BaTa2F11 (space group Ibam) / ML-r²SCAN / plasma frequency: 0.34 eV
Immm CsS(011) on F-43m ZnTe(110) / ML-r2SCAN+rVV10 (remark: this method failed a lab check) / work of separation: 0.22 J/m²
Hg$_2$GeO$_4$ (space group #62) / ML-HSE06 with spin-orbit coupling where it matters, over all directions / electron effective mass: 0.30 m_e
zirconium monoarsenide/germanium(001) metal-semiconductor junction / ML-r²SCAN / interface energy: 0.93 J/m²
Au$_2$(SeO$_3$)$_2$(SeO$_4$) (space group #36), $\mathrm{Co_{Au}}$ center / ML-DD-RSH-CAM (remark: further charges may be stable) / transition level above valence band (0/-1): 2.40 eV
fcc Ti, dilute V impurity / ML-r²SCAN / heat of solution from its element: 0.33 eV
Co$_{12}$Ni$_{16}$Pt$_3$Rh (space group #20) / ML-r²SCAN / plasma frequency: 4.94 eV
KRh$_3$O$_6$ (space group #12), (10$\bar{1}$) surface plane / ML-RPBE / adsorption energy of Cl by RPBE: -0.56 eV
KAl2GaAs3P5 (space group Cc) / ML-r²SCAN (remark: without LO-TO splitting) / highest zone-center phonon: 449 cm-1
Mg$_4$Pt$_2$Cd (space group #166) / ML-r²SCAN / formation energy: -0.61 eV/atom
Ce2N2O (space group P-3m1) / ML-r²SCAN / static dielectric constant: 41.9
Pr$_4$Tm$_2$V$_6$O$_{21}$ (space group #227) / ML-HSE (remark: 4f levels left out) / estimated band gap: 1.95 eV
Y2BeSi3 (space group P6/mmm), (10-10) surface / ML-r²SCAN / work function: 3.54 eV
Cu$_2$AuPSe$_4$ (space group #121) / ML-HSE / estimated band gap: 0.68 eV
Ce$_2$CuNiGe$_3$ (space group #115) / ML-r²SCAN / formation energy: -0.71 eV/atom
2L-PbBi$_2$Te$_4$ / ML-r2SCAN+rVV10 (remark: this method failed a lab check) / work of separation: 0.307 J/m²